Values estimated by a neural network for real and hypothetical materials (not first-principles results).

When amorphous Sc90Sr10 oxide is calculated with ML-r²SCAN (remark: a learned potential made the glass), the formation energy is -3.42 eV/atom.